Estimates, from a fitted model

# ML-estimated band gap [eV]; ML-estimated average atomic volume [Å³]
In0.8Ga0.2P | 1.62 24.3
GaI2.96P0.04O9 | 3.97 14.60
In2Te1.4ZnSe2.6 | 1.71 29.0
KTaAs2S6 | 1.84 24.1
BaMnH9 | 2.61 9.97
O0.1Cu2.9PSe4 | 1.35 20.5
Sn0.98Pb0.02Cl2 | 3.80 26.6
KGaTe2 [I4/mcm] | 1.65 32.1
BaCaSi2O6 | 6.78 13.83
HoYbSe3 | 1.44 25.5
Sc4ZnCu2GeO10 | 3.21 11.91
Cu0.23Ag0.77ScTe2 | 0.71 26.6
Ag0.9Na0.7Cd1.25Sn0.98Se4 | 1.33 28.0
GeTe1.84S0.16 | 0.49 31.0
Cs0.75Rb0.25YbS2 | 2.76 27.8
RbSbS1.95Se0.05 | 2.02 30.2